Estimated by a model fitted to DFT

ML-predicted HSE06 predicts that a nearest-neighbor pair of an extra, interstitial K atom and substitutional C on the Hf sublattice in monoclinic HfO2 (space group P21/c) has a pair binding energy for a Fermi level at mid-gap of 1.19 eV.

estimated HSE06 predicts that Be on Si's site next to Zn on Si's site in 4H-SiC (remark: shallow levels aren't counted) has a transition level above valence band (-3/-4) of 2.44 eV.